Read every value below as a machine-learned estimate of what the stated method would give, not as a calculation or measurement. Some random noise has been added.

For the pairing energy (isolated neutral defects minus neutral pair, positive if bound) of germanium with a single Mo interstitial sitting right next to the N interstitial, surrogate HSE06 yields 2.6 eV.
The predicted total binding energy (fully separated minus clustered, neutral charge states throughout) for a monovacancy with two Zn substituted in its first shell in Si, using surrogate HSE06, is 3.6 eV.
Surrogate HSE06 puts the total binding energy for a vacancy whose nearest neighbours include three Mg and one Se in germanium (remark: all defects neutral) at 5.2 eV.
Note on the nearest-neighbour configuration of La occupying one Ge site and W at a site normally held by Ge in SiGe, ordered as zinc blende (the real alloy is random): pair binding strength (energy by which the neutral pair lies below its separate neutral constituents) with surrogate HSE06 is 1.3 eV.
Next is Nb on a host lattice site adjacent to S at an interstitial site in Si (Fd-3m), where surrogate HSE06 puts the binding energy (neutral pair relative to its separate neutral parts, positive if bound) at 2.7 eV.
Surrogate HSE06 predicts the binding energy (energy released when two neutral defects form a neutral pair) for Cu substituting for Si immediately neighbouring interstitial Cr in Si (Fd-3m) to be 2.18 eV.
Going by surrogate HSE06, the interstitial detachment energy (cost of moving the added interstitial far from the cluster, all species neutral) for a single Li interstitial attached to a cluster of two Se substituted next to a vacancy in Si (Fd-3m) should be 1.6 eV.
